KBa5Ru2H13O (#83); ML-r2SCAN+U; predicted band gap: 2.41 eV